Machine-learning estimates, not calculations

Calculations on the Cu_Ga-Mg_Ga complex in beta-Ga2O3 (C2/m) with estimated HSE06 yield an energy lowering upon pairing, Cu_Ga(+1) + Mg_Ga(0) → Cu_Ga–Mg_Ga(+1) of 0.51 eV.